Formula  Symmetry  System  Method  Remark  Result
Cu2MoO3  Immm  neutral O vacancy, O-rich  ML-DFT-r2SCAN  -  energy of formation 3.86 eV
In₀.₃₇₅Ga₀.₆₂₅As₀.₀₆₂₅Sb₀.₉₃₇₅/In₀.₈₁₂₅Ga₀.₁₈₇₅As interface, pseudomorphic on In₀.₂₅Ga₀.₇₅Sb(001)  -  -  ML-HSE06 + SOC  this method failed a lab check  Ev(In₀.₃₇₅Ga₀.₆₂₅As₀.₀₆₂₅Sb₀.₉₃₇₅) - Ev(In₀.₈₁₂₅Ga₀.₁₈₇₅As) 0.40 eV
amorphous Ge7Se61Te32  -  -  ML-r2SCAN with HSE06's shift  a learned potential made the glass; this method failed a lab check  estimated Tauc band gap 0.94 eV
BaAl2O4  P21/m  (010) surface  ML-DFT-r2SCAN  -  ionization potential 4.48 eV
6H-SiC(000-1)/TaB₂ interface  -  -  ML-DFT-r2SCAN  -  interfacial energy 1.29 J m-2
amorphous zinc aluminum germanium indium oxide (Al/(Zn+Al+Ge+In) = 0.29, Ge/(Zn+Al+Ge+In) = 0.11, In/(Zn+Al+Ge+In) = 0.09)  -  -  ML-r2SCAN+rVV10  a learned potential made the glass  energy of formation -2.13 eV/atom
F-43m GaN(110) on P63/mmc InGaO3(11-20)  -  -  ML-r2SCAN+rVV10  this method failed a lab check  interface separation energy 1.99 J m-2
amorphous As–Sb–Te–Se (24 at.% As, 8 at.% Sb, 52 at.% Te and 16 at.% Se)  -  -  ML-r2SCAN+rVV10  a learned potential made the glass  density (d) 5.37 g/cm^3
L12 Rh₃Ti  -  -  ML-DFT-r2SCAN  -  average linear thermal expansion coefficient at 300 K 8.8 ×10⁻⁶ K⁻¹
protactinium cobalt silicide (PaCo₃Si₂)  P6/mmm, no. 191  (0001) face  ML-DFT-r2SCAN  -  vacuum work function 4.33 eV
CBi  P2₁, no. 4  -  ML-DFT-r2SCAN  -  average linear thermal expansion coefficient at 300 K 10.8 ×10⁻⁶ K⁻¹
amorphous Si58Ta33P9 oxide  -  -  ML-DFT-r2SCAN  a learned potential made the glass  εs 6.94
amorphous silicon tantalum magnesium oxide (Ta/(Si+Ta+Mg) = 0.35, Mg/(Si+Ta+Mg) = 0.23)  -  -  ML-DFT-r2SCAN  a learned potential made the glass  estimated Eg including tail states 3.89 eV
stack with a mixed oxide of scandium (75%) and boron (25%) between amorphous SiO₂ and amorphous HfO₂  -  -  ML-DFT-r2SCAN  a learned potential made the glass; this method failed a lab check; the HfO2 is largely crystalline  ΔVT -0.127 V
amorphous TeTaON (26.9 at.% Te, 6.3 at.% Ta, 61.5 at.% O and 5.3 at.% N)  -  -  ML-r2SCAN+rVV10  a learned potential made the glass  tensile modulus 52.5 GPa
MgAl₂O₄(110)/RuSb₂(110) interface  -  -  ML-r2SCAN+rVV10 with HSE06 band edges  -  Ev(MgAl₂O₄) - Ev(RuSb₂) -3.40 eV